Rough figures, taken from calculations and perturbed at random

At the approximate HSE06 level, a H interstitial defect next to Hf-site Ti in m-hafnia shows an E(2−/3−) - E_VBM of 5.46 eV.